{"compound": "amorphous zinc bismuth tellurium oxide (Zn0.66Bi0.21Te0.13O1.235)", "method": "ML-r²SCAN", "remark": "a learned potential made the glass", "ε_s": 17.3}
{"compound": "amorphous Si61Ti22B17 oxide", "method": "ML-r²SCAN", "remark": "a learned potential made the glass", "ε_s": 5.32}
{"compound": "amorphous Zr68Y32 oxynitride with 44% N", "method": "ML-r²SCAN", "remark": "a learned potential made the glass", "ε_s": 25.7}
{"compound": "amorphous (Si0.71Ti0.2Ge0.09)O2", "method": "ML-r²SCAN", "remark": "a learned potential made the glass", "ε_s": 5.23}
{"compound": "amorphous La47Zn36W17 oxide", "method": "ML-r²SCAN", "remark": "a learned potential made the glass", "ε_s": 20.4}
{"compound": "amorphous hafnium aluminum lanthanum silicon oxide (Hf0.53Al0.23La0.14Si0.1O1.815)", "method": "ML-r²SCAN", "remark": "a learned potential made the glass", "ε_s": 15.9}
{"compound": "amorphous P17.2Ta13.5O54.8N14.6", "method": "ML-r²SCAN", "remark": "a learned potential made the glass", "ε_s": 10.7}
{"compound": "amorphous barium phosphorus oxide (Ba0.55P0.45O1.675)", "method": "ML-r²SCAN", "remark": "a learned potential made the glass", "ε_s": 10.8}
{"compound": "amorphous P7Se51Te42", "method": "ML-r²SCAN", "remark": "a learned potential made the glass", "ε_s": 22.6}
{"compound": "amorphous Ti-Ge-Ta-O (cation ratio Ti:Ge:Ta = 82:12:6)", "method": "ML-r²SCAN", "remark": "a learned potential made the glass", "ε_s": 25.4}
{"compound": "amorphous B39Si37Na24 oxide", "method": "ML-r²SCAN", "remark": "a learned potential made the glass", "ε_s": 4.82}
{"compound": "amorphous bismuth tellurium tantalum titanium oxide (Bi0.7Te0.13Ta0.12Ti0.05O1.71)", "method": "ML-r²SCAN", "remark": "a learned potential made the glass", "ε_s": 27.5}
{"compound": "amorphous silicon germanium tantalum oxide (Si0.54Ge0.39Ta0.07O2.035)", "method": "ML-r²SCAN", "remark": "a learned potential made the glass", "ε_s": 4.96}
{"compound": "amorphous Sn41Zn33Co26 oxide", "method": "ML-r²SCAN", "remark": "a learned potential made the glass", "ε_s": 14.4}
{"compound": "amorphous Hf39S61", "method": "ML-r²SCAN", "remark": "a learned potential made the glass", "ε_s": 18.5}
{"compound": "amorphous Sn16.4Nb16.4Si2.9O34.1N30.2", "method": "ML-r²SCAN", "remark": "a learned potential made the glass", "ε_s": 26.6}